Estimates, from a fitted model

Columns: ML-estimated band gap [eV]; ML-estimated shear modulus [gigapascals]; ML-estimated volume per atom [Å³]; ML-estimated Debye temperature Θ_D [K]
Ag6OVS8 is 1.18 11 21.1 178
Ba<sub>4</sub>GdB<sub>3</sub>O<sub>10</sub> is 5.44 34 15.16 337
Y4AsSbS9 (space group Aea2) is 1.94 29 22.3 294
CdAgAsSe₃ is 1.57 14 24.4 167
NaLi<sub>3</sub>Pr<sub>2</sub>Te<sub>5</sub> is 1.42 19 28.6 199
KAl<sub>3</sub>As<sub>3</sub> is 1.57 23 24.5 282
Zn<sub>0.94</sub>Cu<sub>0.06</sub>O is 3.07 43 11.85 414
Mn<sub>0.0194</sub>Ge<sub>0.0006</sub>MoSe<sub>2</sub> is 1.41 33 20.1 251
GeSe<sub>1.9</sub>S<sub>0.1</sub>O<sub>6</sub> is 5.23 28 13.98 339
Y<sub>1.96</sub>Sn<sub>0.04</sub>Na<sub>0.3</sub>O<sub>2.92</sub> is 5.67 63 14.20 478
KSrTaS4 is 2.80 13 27.1 197
Ru<sub>0.6</sub>Ir<sub>0.4</sub>S<sub>2</sub> is 1.30 110 15.08 459
K<sub>0.97</sub>Cs<sub>0.03</sub>I is 6.01 5.7 44.6 127
SrBi1.2Ga0.8S4 is 1.88 22 25.0 228
RbCdI<sub>3</sub> is 3.06 7.0 39.9 115
Se<sub>0.1</sub>Bi<sub>1.9</sub>O<sub>3</sub> is 3.07 27 16.52 226
Cs2ZnSn3O8 is 3.65 34 16.87 307
Ba2.97Ta2Ni0.03Se9 is 1.48 15 28.2 164
Y<sub>5</sub>Cu<sub>6</sub>S<sub>7</sub>O<sub>4</sub> is 2.35 42 16.16 317
BaBi<sub>2</sub>As<sub>6</sub>O<sub>19</sub> is 3.50 37 13.83 339
NdTlS<sub>1.96</sub>O<sub>0.04</sub> is 2.05 24 27.0 199
RbTaSe<sub>2</sub>O<sub>7</sub> is 4.50 23 16.23 264
Rb<sub>2</sub>Ga<sub>2</sub>SiSe<sub>6</sub> is 2.70 12 29.1 176
Co<sub>2</sub>BaO<sub>4</sub> (space group Pbam) is 1.21 40 13.34 350